Estimated by a model fitted to DFT

Calculations on a single La atom replacing Ga adjacent to the Si-on-Ga substitution in wurtzite GaN (space group P63mc) with ML-HSE06 yield a binding energy when E_F lies at the valence band's top of 0.02 eV.

Calculations on the 1NN complex of Ge at a site normally held by Zr with the W-on-Zr substitution in monoclinic ZrO2 with surrogate HSE06 yield a binding energy associated with Ge_Zr(0) + W_Zr(+1) → Ge_Zr–W_Zr(+1) of 0.25 eV.

With ML-estimated HSE06, we obtain for a Ta atom occupying a Sn site beside a Mn atom occupying a Sn site in alpha-SnO a binding energy of the pair in charge state 0 of 0.43 eV.

Calculations on the 1NN complex of the Si_La substitutional defect with P substituting for Al in rhombohedral LaAlO3 with ML-HSE06 yield a neutral complex dissociation energy of 1.18 eV.

Calculations on the Mn_Hf substitutional defect in the first coordination shell of C occupying one Hf site in monoclinic HfO2 with ML-HSE06 yield a reaction energy gain for C_Hf(+1) + Mn_Hf(+1) → C_Hf–Mn_Hf(+2) of 0.68 eV.

With ML-DFT-HSE06, we obtain for the complex formed by boron incorporated on the carbon sublattice and vanadium incorporated on the carbon sublattice in 4H-silicon carbide (space group P6₃mc) an Eb (B_C⁻ + vanadium_C⁺ -> (B_C–vanadium_C)⁰, positive if bound) of 0.73 eV.

Calculations on Te at an O site beside S on the O site in β-Ga2O3 (space group C2/m) with estimated HSE06 yield a binding energy (attraction positive) for S_O(+2) + Te_O(+2) → S_O–Te_O(+4) of 0.01 eV.

Calculations on Sr substituting for Ga next to Te on the As sublattice in zinc-blende GaAs with estimated HSE06 yield a binding energy for all-neutral constituents of 1.69 eV.

With ML-estimated HSE06, we obtain for a complex of a Mn atom occupying an Al site and interstitial N in 2H-AlN a binding energy when E_F lies at mid-gap of 1.14 eV.

With ML-predicted HSE06, we obtain for a nearest-neighbor pair of S substituting for As and Hf substituting for In in In0.5Ga0.5As, with In and Ga in alternate (001) planes (the real alloy is mostly random) a pair binding energy (Hf_In(+1) + S_As(+1) + 2 e⁻ → Hf_In–S_As(0)) of -0.19 eV.

Calculations on the nearest-neighbour configuration of Si substituting for O and substitutional Ba on the Al site in theta-Al2O3 (space group C2/m) with surrogate HSE06 yield a binding energy associated with Ba_Al(-1) + Si_O(0) → Ba_Al–Si_O(-1) of 0.94 eV.

Calculations on the P_O substitutional defect with Sr occupying one Si site as its nearest neighbour in alpha-quartz SiO2 (space group P3221) with ML-estimated HSE06 yield a E_B (neutral) of 5.25 eV.